Q: What does ML-HSE06 with spin–orbit coupling give for the Ga0.25In0.75P/Ga0.8125Al0.1875As heterojunction on GaAs(001) (remark: this method failed a lab check)?
A: The Ec(Al0.1875Ga0.8125As) - Ec(In0.75Ga0.25P) is 0.19 eV.